compound & space group & method & longitudinal elastic wave velocity (v$_{l}$) [km/s] \\
\hline
orthorhombic Ga2 Pt1 Yb1 & Cmcm & ML-DFT-r2SCAN & 3.60 \\